{"formula": "N7Y8", "sg": "No. 12", "xc": "ML-r2SCAN+rVV10", "shear modulus [GPa]": 113}
{"formula": "Ge4Rh6Y", "sg": "No. 187", "xc": "ML-DFT-r2SCAN", "shear modulus [GPa]": 82}
{"formula": "H20I2O4P2Pu2S2Zn18", "sg": "No. 2", "xc": "ML-r2SCAN+rVV10", "shear modulus [GPa]": 12.2}
{"formula": "Al6Co8Fe3Ni4Ru3", "sg": "No. 166", "xc": "ML-DFT-r2SCAN", "shear modulus [GPa]": 103}